Zr3Sc10Ge2O25 [P-1] | ML-r2SCAN meta-GGA | bulk elastic modulus 179 GPa
CaIr4Ge2 [P42/mnm] | ML-r2SCAN meta-GGA | bulk elastic modulus 206 GPa
Mg7AlCuAg2Ir4 [Pmm2] | ML-r2SCAN meta-GGA | bulk elastic modulus 117 GPa
Ru4AuSi3 [Im-3m] | ML-DFT (PBEsol) | bulk elastic modulus 270 GPa
Mg6Sc4TiO12 [R-3m] | ML-r2SCAN meta-GGA | bulk elastic modulus 169 GPa
Nb2P [Pnma] | ML-r2SCAN meta-GGA | bulk elastic modulus 212 GPa
Mn5Co6Sb [Immm] | ML-r2SCAN meta-GGA | bulk elastic modulus 190 GPa
CsCuGeS4 [P42/mnm] | ML-r2SCAN meta-GGA | bulk elastic modulus 12.5 GPa